Q: What does ML-r2SCAN with HSE06 band edges give for the N-terminated diamond(110)/Pb interface (remark: this method failed a lab check)?
A: The E_c − E_F at the interface is 2.18 eV.

Q: What does ML-r2SCAN+rVV10 give for the (110) facet of AsN2Tl (space group No. 65) (from the bulk band edges)?
A: The E_vac − E_VBM is 4.64 eV.